Estimates for ideal, clean interfaces

At the surrogate r2SCAN+rVV10 level, a film of Ni3Ge(100) on NiMnSb(111) shows a work per unit area to separate the interface into two free surfaces of 4.3 J/m^2. According to surrogate r2SCAN+rVV10, TiAl(101) on MoSi2(101) (molybdenum disilicide structure) (remark: this method has passed no lab check, and failed one on pairs that react) has a reversible work per unit area to separate the interface into two free surfaces of 3.5 J/m^2. According to surrogate r2SCAN+rVV10, I4/m Ti5Te4(110) on R3m NiS(11-20) has a work per unit area to separate the interface into two free surfaces of 0.8 J/m^2. According to surrogate r2SCAN+rVV10, a film of Rh2O3(100) on Ar(100) has a work per unit area to separate the interface into two free surfaces of 0.3 J/m^2. According to surrogate r2SCAN+rVV10, a film of Zr(0001) on SrMg2Bi2(0001) (remark: this method failed a lab check: work of separation) has a work per unit area to separate the interface into two free surfaces of 1.7 J/m^2. At the surrogate r2SCAN+rVV10 level, a film of SrHg(110) on GaP(110) (remark: this method failed a lab check: work of separation) shows a work per unit area to separate the interface into two free surfaces of 1.6 J/m^2. According to surrogate r2SCAN+rVV10, Tl(0001) in contact with YTaO4(010) (M′-fergusonite structure) (remark: this method failed a lab check: a work of adhesion's change between two substrates) has a reversible work per unit area to separate the interface into two free surfaces of 0.5 J/m^2. According to surrogate r2SCAN+rVV10, a film of Cs2GeF6(110) on KCl(110) has a work per unit area to separate the interface into two free surfaces of 0.4 J/m^2. At the surrogate r2SCAN+rVV10 level, a film of Pd3Sn(100) on BaO2(001) (remark: this method failed a lab check: work of separation) shows a work per unit area to separate the interface into two free surfaces of 0.9 J/m^2. At the surrogate r2SCAN+rVV10 level, a film of YIr2(111) on Pd3S(001) shows a work per unit area to separate the interface into two free surfaces of 3.6 J/m^2. At the surrogate r2SCAN+rVV10 level, a film of Na(110) on BaI2(101) (remark: this method failed a lab check: work of separation) shows a work per unit area to separate the interface into two free surfaces of 0.3 J/m^2. According to surrogate r2SCAN+rVV10, R-3m RbTbS2(0001) on Fm-3m CaSe(100) has a work per unit area to separate the interface into two free surfaces of 0.2 J/m^2.